{"compound": "glassy Al0.65Ga0.35O1.5", "method": "an ML model of a learned potential", "density [g/cm³]": 3.46}
{"compound": "glassy Si0.41Y0.34Al0.25O1.705", "method": "an ML model of a learned potential", "density [g/cm³]": 3.49}